Surrogate-model predictions

{"formula": "film of Cu3Sn(100) [Pmmn] on calcium sulfate (100) [Cmcm]", "xc": "surrogate r2SCAN+rVV10", "remark": "this method failed a lab check: work of separation", "work of separation [J/m²]": 0.3}
{"formula": "iron(110)/zinc metatitanate (10−14) interface", "xc": "surrogate r2SCAN+rVV10", "remark": "this method failed a lab check: a work of adhesion's change between two substrates", "work of separation [J/m²]": 1.8}
{"formula": "film of tin(IV) fluoride (001) [I4/mmm] on zinc gallium telluride (100) [I-4]", "xc": "surrogate r2SCAN+rVV10", "work of separation [J/m²]": 0.2}
{"formula": "film of trivanadium silicide (100) [Pm-3n] on zinc antimonate (100) [P4_2/mnm]", "xc": "surrogate r2SCAN+rVV10", "remark": "this method failed a lab check: work of separation", "work of separation [J/m²]": 4.4}
{"formula": "film of nickel diantimonide (110) [Pnnm] on CaZn2As2(10-11) [P-3m1]", "xc": "surrogate r2SCAN+rVV10", "remark": "this method failed a lab check: work of separation", "work of separation [J/m²]": 0.9}
{"formula": "film of MgAu(110) [Pm-3m] on nickel monoaluminide (110) [Pm-3m]", "xc": "surrogate r2SCAN+rVV10", "work of separation [J/m²]": 2.4}
{"formula": "barium(110)/PdCoO2(01−12) interface", "xc": "surrogate r2SCAN+rVV10", "remark": "this method has passed no lab check, and failed one on pairs that react", "work of separation [J/m²]": 2.2}
{"formula": "I4/mmm MoSi2(110) on Fm-3m HfO2(111)", "xc": "surrogate r2SCAN+rVV10", "remark": "this method failed a lab check: work of separation", "work of separation [J/m²]": 1.1}
{"formula": "film of copper zinc germanium sulfide (001) [I-42m] on Ba2ZnO3(001) [C2/c]", "xc": "surrogate r2SCAN+rVV10", "work of separation [J/m²]": 1.1}
{"formula": "film of titanium(III) oxide (0001) [R-3c] on vanadium dihydride (111) [Fm-3m]", "xc": "surrogate r2SCAN+rVV10", "work of separation [J/m²]": 2.1}
{"formula": "film of titanium disilicide (010) [Cmcm] on barium telluride (100) [Fm-3m]", "xc": "surrogate r2SCAN+rVV10", "remark": "this method failed a lab check: work of separation", "work of separation [J/m²]": 1}
{"formula": "film of ScNi2(100) [Fd-3m] on Nb3Pt(100) [Pm-3n]", "xc": "surrogate r2SCAN+rVV10", "work of separation [J/m²]": 4.2}